Surrogate-model predictions

Task: estimate the estimated HSE06 result for a nearest-neighbor N_O–Ba_Zn pair in ZnGaInO₄ (P2/m) (atomically ordered alloy).
Answer: E_bind for Fermi energy at the valence band edge (> 0 is attractive) 0.07 eV

Q: What does ML-predicted HSE06 give for a nearest-neighbor Coᵢ–W_Hf pair in ordered Hf₀.₅Zr₀.₅O₂ (Pc) (atomically ordered alloy)?
A: The E_bind for W_Hf⁻¹ + Coᵢ⁰ → (W_Hf–Coᵢ)⁻¹ (> 0 is attractive) is 0.75 eV.

Task: estimate the surrogate HSE06 result for a nearest-neighbor Vac_As–Cu_In pair in CuAu-I ordered In₀.₅Ga₀.₅As (P4̄m2) (atomically ordered alloy).
Answer: E_bind for Cu_In⁰ + Vac_As⁺¹ → (Cu_In–Vac_As)⁺¹ (> 0 is attractive) 0.89 eV

Task: estimate the estimated HSE06 result for a nearest-neighbor Mnᵢ–P_Si pair in diamond cubic Si.
Answer: E_bind for Fermi energy at the conduction band edge (> 0 is attractive) 0.38 eV

Q: What does ML-predicted HSE06 give for Mn on W's site next to interstitial C in 2H-WSe2 (P63/mmc)?
A: The E_bind for Mn_W⁰ + Cᵢ⁺¹ → (Mn_W–Cᵢ)⁺¹ (> 0 is attractive) is 1.22 eV.

Q: What does ML-estimated HSE06 give for a nearest-neighbor Mo_Zr–Mg_Zr pair in monoclinic ZrO₂ (P2₁/c)?
A: The E_bind for Mg_Zr⁰ + Mo_Zr⁺² → (Mg_Zr–Mo_Zr)⁺² (> 0 is attractive) is 0.28 eV.

Task: estimate the estimated HSE06 result for a nearest-neighbor Zn_Al–Ag_Al pair in alpha-Al₂O₃ (R3̄c).
Answer: E_bind for Ag_Al⁺¹ + Zn_Al⁺¹ → (Ag_Al–Zn_Al)⁺² (> 0 is attractive) 0.02 eV

Task: estimate the ML-HSE06 result for a nearest-neighbor S_O–Mg_Hf pair in ferroelectric orthorhombic HfO₂.
Answer: E_bind for Mg_Hf⁻² + S_O⁺⁴ → (Mg_Hf–S_O)⁺² (> 0 is attractive) 3.27 eV

Task: estimate the ML-estimated HSE06 result for a nearest-neighbor F_O–Ca_Si pair in low quartz (SiO₂).
Answer: E_bind for Ca_Si⁰ + F_O⁺¹ → (Ca_Si–F_O)⁺¹ (> 0 is attractive) 2.34 eV

Q: What does ML-predicted HSE06 give for a nearest-neighbor Sn_Si–Ag_C pair in 4H-SiC?
A: The E_bind for neutral defects (> 0 is attractive) is 0.34 eV.

Q: What does estimated HSE06 give for a nearest-neighbor Ta_Sn–Be_Sn pair in rutile SnO₂?
A: The E_bind for Be_Sn⁰ + Ta_Sn⁺¹ → (Be_Sn–Ta_Sn)⁺¹ (> 0 is attractive) is 0.49 eV.

Task: estimate the ML-predicted HSE06 result for a nearest-neighbor W_Ga–In_Ga pair in hexagonal GaN.
Answer: E_bind for Fermi energy at the conduction band edge (> 0 is attractive) 0.05 eV